Machine-learning estimates, not calculations

1. hafnium dioxide (Pca2₁, No. 29), hafnium-site boron neighboring oxygen-site fluorine: ML-HSE (remark: shallow levels aren't counted) transition level above valence band (+1/0) 0.91 eV